formula, symmetry, case, theory, remark, result
glassy Ti0.72Nb0.17Ge0.11O2.085, -, -, ML-r2SCAN+rVV10, a learned potential made the glass, density 4.09 g/cm³
monoclinic MoO12W4, No. 12, (101) slab, ML-r²SCAN, -, surface energy 0.97 J/m²
ZrSiO4, I41/amd, Al on Si's site, ML-HSE, further charges may be stable, transition level above valence band (0/-1) 0.61 eV
a-Ta0.8Sr0.2O2.2/Ge, -, -, ML-r2SCAN with hybrid band edges, a learned potential made the glass; this method failed a lab check, electron barrier 1.92 eV
Ga2AlP3O12, P63/m, (20-21) surface, ML-r²SCAN, -, ionization potential 7.75 eV
Zn0.1875Cd0.8125Te/CdTe on Hg0.375Cd0.625Te(001), -, -, ML-HSE06 + SOC, this method failed a lab check, electron barrier from the first layer into the second -0.05 eV
tetragonal BeCl5Rb3, No. 140, -, ML-r2SCAN+rVV10, -, hole mass 3.9 m_e
amorphous As43Lu25P32, -, -, ML-r2SCAN with HSE06's shift, a learned potential made the glass; this method failed a lab check, predicted Tauc gap 1.80 eV
Zr2Hg3, I4/mmm, -, ML-r²SCAN, -, shear modulus 32.9 GPa
Ge/Ga0.8125Al0.1875As interface on Si0.625Ge0.375(001), -, -, ML-HSE06 + SOC, this method failed a lab check, hole barrier from the first layer into the second 0.71 eV
"SiO2/HfO2 (amorphous, oxide dipole layer with Cs/Mg = 75/25)", -, -, ML-r²SCAN, a learned potential made the glass; this method failed a lab check; the HfO2 is largely crystalline, threshold shift -1.871 V
monoclinic Al2B3O9Sc, No. 15, "neutral O vacancy (V_{O}), O-rich", ML-r²SCAN, -, formation energy 6.63 eV